# Machine-learning estimates for materials that may not exist (not simulated directly)

Within ML-r2SCAN with HSE06's shift, amorphous hafnium yttrium strontium oxynitride (Hf0.63Y0.21Sr0.16O0.979N0.504) (remark: a learned potential made the glass; this method failed a lab check) is found to have an estimated Tauc-plot optical bandgap of 3.54 eV.

Within ML-r2SCAN with HSE06's shift, amorphous YAlOx (Y:Al = 78:22) (remark: a learned potential made the glass; this method failed a lab check) is found to have an estimated Tauc-plot optical bandgap of 5.40 eV.

amorphous Se0.47Sb0.23As0.22In0.08 was studied in ML-r2SCAN with HSE06's shift (remark: a learned potential made the glass; this method failed a lab check), where its estimated Tauc-plot optical bandgap equals 1.07 eV.

amorphous Te68Hf26Ni3Bi3 oxide was studied in ML-r2SCAN with HSE06's shift (remark: a learned potential made the glass; this method failed a lab check), where its estimated Tauc-plot optical bandgap equals 3.70 eV.

amorphous Al0.6Ti0.24Si0.16Ox was studied in ML-r2SCAN with HSE06's shift (remark: a learned potential made the glass; this method failed a lab check), where its estimated Tauc-plot optical bandgap equals 4.40 eV.

amorphous Te0.45Sb0.21Si0.2Ga0.14 was studied in ML-r2SCAN with HSE06's shift (remark: a learned potential made the glass; this method failed a lab check), where its estimated Tauc-plot optical bandgap equals 0.80 eV.

amorphous La59Zr22Sr19 oxynitride with 32% N was studied in ML-r2SCAN with HSE06's shift (remark: a learned potential made the glass; this method failed a lab check), where its estimated Tauc-plot optical bandgap equals 3.01 eV.

amorphous Te0.76Ge0.15Ti0.09 was studied in ML-r2SCAN with HSE06's shift (remark: a learned potential made the glass; this method failed a lab check), where its estimated Tauc-plot optical bandgap equals 0.68 eV.

amorphous Lu0.44La0.38Ba0.1Ti0.08Ox was studied in ML-r2SCAN with HSE06's shift (remark: a learned potential made the glass; this method failed a lab check), where its estimated Tauc-plot optical bandgap equals 4.60 eV.

amorphous Hf56Sc33Mg11 oxynitride with 28% N was studied in ML-r2SCAN with HSE06's shift (remark: a learned potential made the glass; this method failed a lab check), where its estimated Tauc-plot optical bandgap equals 3.72 eV.

Within ML-r2SCAN with HSE06's shift, amorphous As0.5Se0.41Sn0.09 (remark: a learned potential made the glass; this method failed a lab check) is found to have an estimated Tauc-plot optical bandgap of 1.06 eV.

Within ML-r2SCAN with HSE06's shift, amorphous Ag6S58Bi36 (remark: a learned potential made the glass; this method failed a lab check) is found to have an estimated Tauc-plot optical bandgap of 1.51 eV.

amorphous Ti0.76Mg0.22Al0.02Ox was studied in ML-r2SCAN with HSE06's shift (remark: a learned potential made the glass; this method failed a lab check), where its estimated Tauc-plot optical bandgap equals 4.13 eV.

amorphous aluminum silicon oxynitride (Al0.87Si0.13O0.734N0.554) was studied in ML-r2SCAN with HSE06's shift (remark: a learned potential made the glass; this method failed a lab check), where its estimated Tauc-plot optical bandgap equals 4.55 eV.

amorphous Al0.58Li0.42Ox was studied in ML-r2SCAN with HSE06's shift (remark: a learned potential made the glass; this method failed a lab check), where its estimated Tauc-plot optical bandgap equals 5.48 eV.

amorphous TiSiOx (Ti:Si = 53:47) was studied in ML-r2SCAN with HSE06's shift (remark: a learned potential made the glass; this method failed a lab check), where its estimated Tauc-plot optical bandgap equals 4.46 eV.

Within ML-r2SCAN with HSE06's shift, amorphous Sn31As31Te38 (remark: a learned potential made the glass; this method failed a lab check) is found to have an estimated Tauc-plot optical bandgap of 0.31 eV.

amorphous HfTiOx (Hf:Ti = 75:25) was studied in ML-r2SCAN with HSE06's shift (remark: a learned potential made the glass; this method failed a lab check), where its estimated Tauc-plot optical bandgap equals 4.30 eV.

Within ML-r2SCAN with HSE06's shift, amorphous Zr0.52Ba0.41Bi0.07Ox (remark: a learned potential made the glass; this method failed a lab check) is found to have an estimated Tauc-plot optical bandgap of 4.54 eV.

Within ML-r2SCAN with HSE06's shift, amorphous Zr0.5La0.35Hf0.15Ox (remark: a learned potential made the glass; this method failed a lab check) is found to have an estimated Tauc-plot optical bandgap of 5.23 eV.

amorphous silicon yttrium lanthanum oxynitride (Si0.86Y0.11La0.03O1.026N0.603) was studied in ML-r2SCAN with HSE06's shift (remark: a learned potential made the glass; this method failed a lab check), where its estimated Tauc-plot optical bandgap equals 5.09 eV.

amorphous Si82Al18 oxynitride with 70% N was studied in ML-r2SCAN with HSE06's shift (remark: a learned potential made the glass; this method failed a lab check), where its estimated Tauc-plot optical bandgap equals 4.90 eV.

amorphous Hf44Mg29Zr27 oxide was studied in ML-r2SCAN with HSE06's shift (remark: a learned potential made the glass; this method failed a lab check), where its estimated Tauc-plot optical bandgap equals 5.41 eV.

Within ML-r2SCAN with HSE06's shift, amorphous Ti0.53Ta0.31Sc0.1Zr0.06Ox (remark: a learned potential made the glass; this method failed a lab check) is found to have an estimated Tauc-plot optical bandgap of 4.22 eV.